# Neural-network predictions for real and hypothetical materials

Within ML-DFT (r2SCAN), the (010) face of AgNb3Se6 (space group Cmc21) is found to have a surface energy of 0.24 J/m^2.

Within ML-DFT (r2SCAN), CaLaTl2 (space group Fm-3m) is found to have a K_0 of 43.1 GPa.

Ba2SnGe2O7 (space group P-3m1) was studied in ML-hybrid DFT (HSE06), where its ε_∞ equals 3.54.

Al on Tl's site in LiTlZn14S16 (space group P3m1) (in the growth that favours it most) was studied in ML-r2SCAN with HSE06 band edges (remark: further charges may be stable), where its formation energy with the Fermi level at midgap equals -0.14 eV.

CaDy2Ta2CrN6 (space group C2221) was studied in ML-DFT (r2SCAN), where its lattice contribution to the thermal conductivity at 300 K (directional average, single isotope per element, r2SCAN + BTE) equals 18.5 W/m-K.

the Ni(111)/ML SnO junction was studied in ML-r2SCAN+rVV10, where its work per unit area to rigidly separate the interface equals 1.76 J/m^2.

Within ML-DFT (r2SCAN), Y2Ge3N4 (space group Pc) is found to have a predicted bandgap of 0.00 eV.

Within ML-hybrid DFT (HSE06), CrPt2VIn2 (space group P-3m1) is found to have a predicted bandgap of 0.00 eV.

Ta(110) deposited on BaF2(110) was studied in ML-r2SCAN+rVV10 (remark: this method failed a lab check), where its interface separation energy equals 0.68 J/m^2.

Within ML-r2SCAN+rVV10 with HSE06 band edges, Co(0001) deposited on CaCO3(10−14) is found to have an n-type barrier height of 3.64 eV.

The (30-31) face of TlTi3V3Se6S2 (space group P-6) was studied in ML-DFT (r2SCAN), where its surface energy equals 0.65 J/m^2.

Within ML-DFT (r2SCAN), Ca2TaO2 (space group I4/mmm) is found to have a plasma energy of 3.56 eV.

P63/m Ti3Se4(10-10) on F-43m AlSb(100) was studied in ML-r2SCAN+rVV10 (remark: this method failed a lab check), where its work of separation per unit area equals 1.10 J/m^2.

Ge-Ti-La-O glass (cation ratio Ge:Ti:La = 68:17:15) was studied in ML-DFT (r2SCAN) (remark: a learned potential made the glass), where its formation energy equals -2.48 eV atom⁻¹.

Ga-Si-Sn-Y-O glass (cation ratio Ga:Si:Sn:Y = 32:29:26:13) was studied in ML-r2SCAN+rVV10 (remark: a learned potential made the glass), where its Young's modulus equals 99 GPa.

Within ML-DFT (r2SCAN), TbNi3CuP (space group P6/mmm) is found to have an electrical resistivity at 300 K of 23.7 μΩ cm.

The (10-13) face of VRuP2 (space group P63/mmc) was studied in ML-DFT (r2SCAN), where its surface energy equals 1.69 J/m^2.

Li substituting for Mg (Li_Mg) in Mg4ZnO5 (space group C2/m) was studied in ML-DD-RSH-CAM (remark: further charges may be stable), where its transition level ε(+1/0) measured from the VBM equals 0.94 eV.

Li2SnMoO6 (space group Pnn2) was studied in ML-DFT (r2SCAN), where its high-frequency dielectric constant ε_∞ (r2SCAN) equals 4.52.

Mg-Ga-O glass (cation ratio Mg:Ga = 69:31) was studied in ML-r2SCAN+rVV10 (remark: a learned potential made the glass), where its Young's modulus equals 119 GPa.

Ta(110) deposited on ZrO2-terminated BaZrO3(001) was studied in ML-r2SCAN+rVV10 with HSE06 band edges, where its n-type barrier height equals 0.88 eV.

Within ML-DFT (r2SCAN), WGe2 on AlN(10-10) is found to have a specific interfacial energy of 2.42 J/m^2.

Within ML-r2SCAN+rVV10 with HSE06 band edges, the In(001)/ML ZrNCl junction (remark: this method failed a lab check) is found to have an n-type barrier height of 0.18 eV.

Within ML-DFT (r2SCAN), Ba4PN (space group P2/m) is found to have a K_0 of 14.5 GPa.